Learned estimates of DFT results for possibly hypothetical materials:

[ML-HSE06+SOC] GaAs/Si0.34375Ge0.625Sn0.03125 interface, pseudomorphic on Si0.5Ge0.5(001) (remark: this method failed a lab check): band offset CBM(Si0.34375Ge0.625Sn0.03125) − CBM(GaAs) = -0.06 eV
[ML-r2SCAN meta-GGA] C2H8N2(10-1) surface (space group P21/c): ionization energy = 5.14 eV